Estimated by a model fitted to DFT

According to estimated r2SCAN+rVV10, cubic ZrIr3(100)/trigonal La2O2S(01-11) (remark: this method failed a lab check: work of separation) has a work of interfacial separation of 1.77 J m-2.
According to estimated r2SCAN+rVV10, Sr(111) in contact with Mo2C(101) (ζ-Fe2N type) (remark: this method has passed no lab check, and failed one on pairs that react) has a work of separation (WoS) of 2.16 J m-2.